Calculated results with some random noise added

approximate HSE06 run on ferroelectric orthorhombic HfO2, Y–Zr defect pair (Y_Hf–Zr_Hf) (remark: the host may rearrange around Y_Hf(+1)) finished: binding energy (positive if they attract) (Y_Hf(+1) + Zr_Hf(0) → Y_Hf–Zr_Hf(+1)) = 0.29 eV
approximate HSE06 run on wurtzite AlN, Ti–Zr defect pair (Ti_Al–Zr_Al) finished: binding energy (positive if they attract) (Ti_Al(-1) + Zr_Al(0) → Ti_Al–Zr_Al(-1)) = 0.86 eV
approximate HSE06 run on tetragonal rutile SnO2, F–Ta defect pair (F_O–Ta_Sn) finished: binding energy (positive if they attract) (between neutral defects) = 0.38 eV
approximate HSE06 run on rutile (TiO2), Al–Nb defect pair (Al_Ti–Nb_Ti) (remark: sensitive to the host's soft mode) finished: binding energy (positive if they attract) (Fermi level at mid-gap) = 0.21 eV
approximate HSE06 run on rhombohedral perovskite AlLaO3, Sr–vacancy defect pair (Sr_La–V_O) finished: binding energy (positive if they attract) (Sr_La(-1) + v_O(0) → Sr_La–v_O(-1)) = 0.53 eV
approximate HSE06 run on zinc-blende GaAs (F-43m), Mg on Ga's site next to Mg on Ga's site finished: binding energy (positive if they attract) (Mg_Ga(-1) + Mg_Ga(-1) → Mg_Ga–Mg_Ga(-2)) = -0.16 eV
approximate HSE06 run on indium gallium zinc oxide (InGaZnO4) (P2/m, No. 10), H–O defect pair (H_i–O_i), chemically ordered alloy finished: binding energy (positive if they attract) (H_i(+1) + O_i(-2) → H_i–O_i(-1)) = 1.35 eV
approximate HSE06 run on A-type La2O3, Zr–vacancy defect pair (Zr_La–V_La) (remark: a level of Zr_La(0) may be missing) finished: binding energy (positive if they attract) (Zr_La(0) + v_La(-3) → Zr_La–v_La(-3)) = 0.33 eV